Surrogate-model predictions

## tetragonal ZnSnP2(110) with a trigonal Si3N4(10-10) overlayer
estimated r2SCAN+rVV10 results
ideal work of separation: 1.5 J/m2